According to ML-r²SCAN, amorphous Zr13.6La12.5Si7.9Y1.8O64.3 (remark: a learned potential made the glass) has a static dielectric constant of 19. According to ML-r²SCAN, Zr3PdAu2Al3 (space group P-62m) has an energy of formation of -0.8 eV/atom.